Estimates for ideal, clean interfaces

compound, functional, remark, result
NbSe₂(0001) with a Pd₂B(110) overlayer, ML-r2SCAN+rVV10, -, interface separation energy 1.2 J m⁻²
tetragonal YSi₂(103) with a WC(10-11) overlayer, ML-r2SCAN+rVV10, -, interface separation energy 3.3 J m⁻²
Al₃Sc(111) in contact with V-terminated V₃Si(111) (A15 type), ML-r2SCAN+rVV10, "this method has passed no lab check, and failed one on pairs that react", work of interfacial separation per unit area 3.2 J m⁻²
SrHfO₃(010) with a RbF(100) overlayer, ML-r2SCAN+rVV10, -, interface separation energy 1.8 J m⁻²
LaSF(001) with a Ti(0001) overlayer, ML-r2SCAN+rVV10, this method failed a lab check: work of separation, interface separation energy 2.2 J m⁻²
CuAlS₂(101) with a ZnO(11-20) overlayer, ML-r2SCAN+rVV10, -, interface separation energy 1.2 J m⁻²
ZnSiAs₂(101) with a Sm(0001) overlayer, ML-r2SCAN+rVV10, this method failed a lab check: work of separation, interface separation energy 1.9 J m⁻²
Ni(001) in contact with YB₆(111) (calcium hexaboride type), ML-r2SCAN+rVV10, "this method has passed no lab check, and failed one on pairs that react", work of interfacial separation per unit area 3.5 J m⁻²
Pm-3m Fe4N(100) on Cmcm InPO4(011), ML-r2SCAN+rVV10, this method failed a lab check: work of separation, interface separation energy 2.3 J m⁻²
Ag₂GeO₃(001) with a FePt(101) overlayer, ML-r2SCAN+rVV10, this method failed a lab check: work of separation, interface separation energy 2.2 J m⁻²
LaPb₃(100) with a ZrGe₂(010) overlayer, ML-r2SCAN+rVV10, -, interface separation energy 2 J m⁻²
AgAlS₂(101) with a PbZrO₃(001) overlayer, ML-r2SCAN+rVV10, -, interface separation energy 1.5 J m⁻²
Ga₂Se₃(010) with a ZrMo₂(110) overlayer, ML-r2SCAN+rVV10, this method failed a lab check: work of separation, interface separation energy 2.7 J m⁻²
rhombohedral InSe(0001) with a Fe₃Al₂Si₄(010) overlayer, ML-r2SCAN+rVV10, this method failed a lab check: work of separation, interface separation energy 1.1 J m⁻²
ScB₁₂(111) with a NbIr₃(111) overlayer, ML-r2SCAN+rVV10, -, interface separation energy 6 J m⁻²
SbI₃(0001) with a HfS₂(0001) overlayer, ML-r2SCAN+rVV10, -, interface separation energy 0.2 J m⁻²
Zn₂PN₃(100) with a tetragonal MoO₂(101) overlayer, ML-r2SCAN+rVV10, this method failed a lab check: work of separation, interface separation energy 2.1 J m⁻²
P4/nmm ZrSiSe(001) on Pnma NdRhO3(100), ML-r2SCAN+rVV10, this method failed a lab check: work of separation, interface separation energy 0.8 J m⁻²
TaON(100) with a HfS₃(001) overlayer, ML-r2SCAN+rVV10, -, interface separation energy 0.3 J m⁻²
KI(100) with a ZrRh₃(100) overlayer, ML-r2SCAN+rVV10, this method failed a lab check: work of separation, interface separation energy 0.8 J m⁻²
LiOH(001) with a Cu₂CdSnS₄(001) overlayer, ML-r2SCAN+rVV10, -, interface separation energy 0.2 J m⁻²
V₅Si₃(100) with a Pt₂Si₃(0001) overlayer, ML-r2SCAN+rVV10, -, interface separation energy 4.3 J m⁻²
P21/c Pd7Se2(100) on Pm-3m YMg(110), ML-r2SCAN+rVV10, -, interface separation energy 3.5 J m⁻²
Ir(001) in contact with KCl(001) (rock salt type), ML-r2SCAN+rVV10, this method failed a lab check: a work of adhesion's change between two substrates, work of interfacial separation per unit area 0.5 J m⁻²
AlP(110) with a Hf(0001) overlayer, ML-r2SCAN+rVV10, this method failed a lab check: work of separation, interface separation energy 2.6 J m⁻²
Ba₃Nb₂O₈(01-12) with a TaIrTe₄(001) overlayer, ML-r2SCAN+rVV10, this method failed a lab check: work of separation, interface separation energy 0.4 J m⁻²
Ag(111) with a PrMg(100) overlayer, ML-r2SCAN+rVV10, -, interface separation energy 1.9 J m⁻²
CuPd(110) in contact with C(110) (diamond structure), ML-r2SCAN+rVV10, this method failed its lab check, work of interfacial separation per unit area 3.6 J m⁻²
NiCl₂(0001) with a Cu(100) overlayer, ML-r2SCAN+rVV10, this method failed a lab check: work of separation, interface separation energy 0.4 J m⁻²
Pm-3n Mo3Si(100) on Fm-3m PmPo(100), ML-r2SCAN+rVV10, -, interface separation energy 2.1 J m⁻²
KF(100) with a Sb₂Te(0001) overlayer, ML-r2SCAN+rVV10, this method failed a lab check: work of separation, interface separation energy 0.2 J m⁻²
SrAg₅(0001) with a TiN(100) overlayer, ML-r2SCAN+rVV10, -, interface separation energy 1.3 J m⁻²